Estimates, from a fitted model

The reference value for the ML-estimated C12 of KTaS3 (No. 167) is 41 GPa.

Bear in mind that LiBr0.22Cl0.78 has an ML-estimated C12 of 22.9 gigapascals.

Bear in mind that Fe0.93Ni0.07 (No. 225) has an ML-estimated elastic constant C12 of 130 gigapascals.